Formula; Space group; Method; Long-wavelength birefringence
B3N3H3Br3; Pnma, no. 62; ML-r²SCAN+rVV10 shifted to the HSE06 gap; 0.125
TlSF5; Cc, no. 9; ML-r²SCAN shifted to the HSE06 gap; 0.094
Rb2TbYTe4; C2, no. 5; ML-r²SCAN+rVV10 shifted to the HSE06 gap; 0.153
Li3MnCoF7; P6_3/mmc, no. 194; ML-r²SCAN+U shifted to the HSE06 gap; 0.0109
As2S3; P2_1/m, no. 11; ML-r²SCAN+rVV10 shifted to the HSE06 gap; 0.76
MgMn3(P2O7)2; P2_1/c, no. 14; ML-r²SCAN+U shifted to the HSE06 gap; 0.0135
KSr2Ta3O10; P4/mmm; ML-r²SCAN shifted to the HSE06 gap; 0.039
ZrHOI; R3m, no. 160; ML-r²SCAN+rVV10 shifted to the HSE06 gap; 0.095
RhPBr2; P3m1, no. 156; ML-r²SCAN+rVV10 shifted to the HSE06 gap; 0.237
Sc3Tl3WO12; P-4, no. 81; ML-r²SCAN+U shifted to the HSE06 gap; 0.056
Ca5(AsO4)3F; P-1; ML-r²SCAN shifted to the HSE06 gap; 0.0150
Mg3GaN3; P2/m, no. 10; ML-r²SCAN shifted to the HSE06 gap; 0.095
Ba5Ti8Fe3Mo4O34; P-1, no. 2; ML-r²SCAN+U shifted to the HSE06 gap; 0.204
ordered Rb0.5Li1.5O; P-3m1, no. 164; ML-r²SCAN shifted to the HSE06 gap; 0.0257
K2Li2Sc4Nb2O13; C2/c, no. 15; ML-r²SCAN shifted to the HSE06 gap; 0.053
K2CaHg2Te4; C2/m, no. 12; ML-r²SCAN+rVV10 shifted to the HSE06 gap; 0.228
Na2BiF6; P2_1/c, no. 14; ML-r²SCAN shifted to the HSE06 gap; 0.0206
C7H7ClNiN2O4; C2/c, no. 15; ML-r²SCAN+rVV10 shifted to the HSE06 gap; 0.271
Ag2GeH6; R3; ML-r²SCAN shifted to the HSE06 gap; 0.028
C28H24N2O2Cu; C2, no. 5; ML-r²SCAN+rVV10 shifted to the HSE06 gap; 0.29
Ca2PbS3; P-3m1, no. 164; ML-r²SCAN+rVV10 shifted to the HSE06 gap; 0.029
CuSbO2Br; P2_1/m, no. 11; ML-r²SCAN+rVV10 shifted to the HSE06 gap; 0.38
SrMgCu(PO4)2; P-1, no. 2; ML-r²SCAN shifted to the HSE06 gap; 0.070
C12H9ISb2; P-1, no. 2; ML-r²SCAN+rVV10 shifted to the HSE06 gap; 0.249